Crystal  Space group  Functional  Distance to the next conduction band [eV]
MgAl2TiO6  Pna21  ML-r2SCAN+rVV10  0.01
RaCa2ZnTe4  Cmcm  ML-DFT (r2SCAN)  0.15
AgCl9Nb3Rb  P-1  ML-DFT (r2SCAN)  0.04
Cs2AgBrF8  Immm  ML-DFT (r2SCAN)  1.74
Sr7Tl14ReHg8Cl48  P1  ML-r2SCAN+rVV10  0.48
NpSe2Br2  C2/m  ML-r2SCAN+rVV10  0.09
Br2H28HfN4O2Si30  P-1  ML-r2SCAN+rVV10  0.06
GaTe6Y3  Cmc21  ML-r2SCAN+rVV10  0.11
ClH18NO3P14  P-1  ML-r2SCAN+rVV10  0.03
Bi2FI2In  Cc  ML-r2SCAN+rVV10  0.48
Cd2O12Rb2S3  P213  ML-DFT (r2SCAN)  1.07
Ca2H3P  C2/m  ML-DFT (r2SCAN)  0.96